At the ML-r²SCAN+U level, Ba2PuCu2IrO10 [No. 2] shows a shear modulus of elasticity of 35.8 GPa.

At the ML-DFT (r2SCAN) level, Y6ZnGe2S14 [P3] shows an εs of 17.8.